Machine-learning estimates, not calculations

tetragonal TaO2(100) deposited on face-centered cubic Au(100)
functional: estimated r²SCAN+rVV10
work of interfacial separation: 1 J/m2

cubic LuPd(110) deposited on monoclinic CuAl(001)
functional: estimated r²SCAN+rVV10
work of interfacial separation: 2.6 J/m2

P42/mnm CoGa3(111) on Pm-3m FeNi3(111)
functional: estimated r²SCAN+rVV10
work of interfacial separation: 3.3 J/m2

P6/mmm BaAg5(11-21) on R-3 ZnSnF6(11-20)
functional: estimated r²SCAN+rVV10
remark: this method failed a lab check: work of separation
work of interfacial separation: 1 J/m2

P63/mmc Ru(10-10) on I41/amd ThCl4(101)
functional: estimated r²SCAN+rVV10
remark: this method failed a lab check: work of separation
work of interfacial separation: 1 J/m2

cubic ZrMo2(110) deposited on tetragonal MoO2(101)
functional: estimated r²SCAN+rVV10
work of interfacial separation: 4 J/m2

rhombohedral NdAlO3(10-14) deposited on cubic LiCl(100)
functional: estimated r²SCAN+rVV10
work of interfacial separation: 0.6 J/m2

Pnma TiB(001) on C2/m Ga2O3(100)
functional: estimated r²SCAN+rVV10
remark: this method failed a lab check: work of separation
work of interfacial separation: 2.5 J/m2

cubic Laves phase YRh2(100) deposited on trigonal Li2CeP2(0001)
functional: estimated r²SCAN+rVV10
remark: this method failed a lab check: work of separation
work of interfacial separation: 2 J/m2

I4/mcm CoSn2(100) on R-3c LaAlO3(0001)
functional: estimated r²SCAN+rVV10
remark: this method failed a lab check: work of separation
work of interfacial separation: 0.7 J/m2

tetragonal Mo5Si3(100) deposited on tetragonal Zr9S2(001)
functional: estimated r²SCAN+rVV10
work of interfacial separation: 4.1 J/m2

γ-Li3PO4(101) deposited on hexagonal InGaO3(11-20)
functional: estimated r²SCAN+rVV10
work of interfacial separation: 1.1 J/m2

R3m InSe(0001) on P213 RuGe(100)
functional: estimated r²SCAN+rVV10
work of interfacial separation: 0.8 J/m2

Fm-3m ScSb(100) on P213 OsSi(100)
functional: estimated r²SCAN+rVV10
remark: this method failed a lab check: work of separation
work of interfacial separation: 2.5 J/m2

P63/mmc Ru2B3(10-10) on P63/mmc Cd(10-11)
functional: estimated r²SCAN+rVV10
work of interfacial separation: 2.4 J/m2

antifluorite Rh2P(111) deposited on CrSi2-type NbGe2(0001)
functional: estimated r²SCAN+rVV10
work of interfacial separation: 3.1 J/m2

tetragonal Zr5Te4(100) deposited on trigonal CaMg2As2(0001)
functional: estimated r²SCAN+rVV10
remark: this method failed a lab check: work of separation
work of interfacial separation: 0.4 J/m2

marcasite-type NiSb2(010) deposited on tetragonal Cu2ZnGeS4(001)
functional: estimated r²SCAN+rVV10
remark: this method failed a lab check: work of separation
work of interfacial separation: 0.6 J/m2

monoclinic CuAl(001) deposited on cubic PmPo(100)
functional: estimated r²SCAN+rVV10
work of interfacial separation: 1.7 J/m2

cubic Laves phase LuIr2(111) deposited on hexagonal Re(0001)
functional: estimated r²SCAN+rVV10
work of interfacial separation: 5.6 J/m2

tetragonal MnPd(110) deposited on B2 PrHg(110)
functional: estimated r²SCAN+rVV10
work of interfacial separation: 2.4 J/m2

hexagonal Ta2GaC(0001) deposited on hexagonal MnAs(10-10)
functional: estimated r²SCAN+rVV10
work of interfacial separation: 3.2 J/m2

Im-3m Nb(110) on P-6m2 MoP(10-11)
functional: estimated r²SCAN+rVV10
work of interfacial separation: 4.6 J/m2

orthorhombic Zr3AlN(010) deposited on cubic FeCo(110)
functional: estimated r²SCAN+rVV10
work of interfacial separation: 4.2 J/m2